Neural-network predictions for known or invented materials

C11b TaNi₂ (110)/cubic CdF₂ (111) stack / ML-r²SCAN+rVV10 with HSE06 band edges (remark: this method failed a lab check) / n-type barrier height 0.33 eV
hexagonal LaGa₂ (0001)/triclinic HfZrO₄ (101) [baddeleyite (-101)] stack / ML-r²SCAN+rVV10 with HSE06 band edges (remark: this method failed a lab check) / n-type barrier height 0.67 eV
I4/mmm TiAl3(112) on R-3m Ba2PCl(0001), fit 2 / ML-r²SCAN+rVV10 with HSE06 band edges (remark: this method failed a lab check) / n-type barrier height 1.03 eV
body-centered cubic Nb (110)/cubic BaTe (100) stack / ML-r²SCAN+rVV10 with HSE06 band edges (remark: this method failed a lab check) / n-type barrier height 0.08 eV
tetragonal TaAs (001)/TiO₂ (101) [P4₂/mnm] stack / ML-r²SCAN+rVV10 with HSE06 band edges (remark: this method failed a lab check) / n-type barrier height 0.52 eV
L12 TmIn₃ (111)/trigonal HfS₂ (0001) stack / ML-r²SCAN+rVV10 with HSE06 band edges (remark: this method failed a lab check; 4f levels left out) / n-type barrier height 0.22 eV
rhombohedral Bi (011̄2)/tetragonal BAsO₄ (100) stack / ML-r²SCAN+rVV10 with HSE06 band edges (remark: this method failed a lab check) / n-type barrier height 0.44 eV
face-centered cubic Al (100)/orthorhombic Ge₂ON₂ (110) stack / ML-r²SCAN+rVV10 with HSE06 band edges (remark: this method failed a lab check) / n-type barrier height 0.99 eV
tetragonal Ir₃Si (110)/cubic K₂Se (111) stack / ML-r²SCAN+rVV10 with HSE06 band edges (remark: this method failed a lab check) / n-type barrier height 0.49 eV
body-centered cubic Li (100)/trigonal SiO₂ (101̄0) stack / ML-r²SCAN+rVV10 with HSE06 band edges (remark: this method failed a lab check) / n-type barrier height 2.07 eV
body-centered cubic W (110)/orthorhombic Ag₃PS₄ (110) stack / ML-r²SCAN+rVV10 with HSE06 band edges (remark: this method failed a lab check) / n-type barrier height 1.32 eV
cubic TiN (100)/monoclinic Ga₂Se₃ (010) stack / ML-r²SCAN+rVV10 with HSE06 band edges (remark: this method failed a lab check) / n-type barrier height 0.79 eV